1. xilingolite (Pb<sub>3</sub>Bi<sub>2</sub>S<sub>6</sub>), (010) surface plane: ML-r2SCAN+rVV10 predicted E<sub>g</sub>(surface) 0.78 eV
2. La3MnInS7 in P63: ML-r2SCAN and HSE06 maximum effective transverse piezoelectric stress constant of a clamped thin film 1.03 C/m²
3. Al<sub>2</sub>SnO<sub>5</sub> in Cmc2<sub>1</sub>, #36, (100) surface plane: ML-r²SCAN filled surface-state level above E<sub>v</sub> 0.383 eV
4. KSmP<sub>2</sub>S<sub>6</sub> in P2<sub>1</sub>, #4: ML-r²SCAN Δn 0.206